Learned estimates of DFT results for materials that may not exist (not calculations):

According to ML-DFT-r2SCAN, Mg<sub>2</sub>GaSeS<sub>2</sub> (P1) has a shear-wave speed c<sub>s</sub> of 2.58 km s⁻¹. According to ML-DFT-r2SCAN, Au<sub>2</sub>Mg<sub>2</sub>Sb (gold magnesium antimonide) (I4/mmm) has a shear-wave speed c<sub>s</sub> of 1.41 km s⁻¹. According to ML-DFT-r2SCAN, La2Zr2Ta8W (C2/m) has a shear-wave speed c<sub>s</sub> of 1.76 km s⁻¹. At the ML-DFT-r2SCAN level, CaZrPd2Zn2 (P-3m1) shows a shear-wave speed c<sub>s</sub> of 1.80 km s⁻¹. According to ML-DFT-r2SCAN, Ca<sub>8</sub>Pb<sub>2</sub>SO<sub>11</sub> (P4/ncc) has a shear-wave speed c<sub>s</sub> of 3.38 km s⁻¹. At the ML-DFT-r2SCAN level, MgCrB4 (P6/mmm) shows a shear-wave speed c<sub>s</sub> of 6.51 km s⁻¹. According to ML-r²SCAN+rVV10, MgCd<sub>2</sub>ZnS<sub>4</sub> (magnesium cadmium zinc sulfide) (P-6) has a shear-wave speed c<sub>s</sub> of 2.25 km s⁻¹. At the ML-r²SCAN+U level, BaMnSiO<sub>4</sub> (P6<sub>3</sub>) shows a shear-wave speed c<sub>s</sub> of 2.68 km s⁻¹.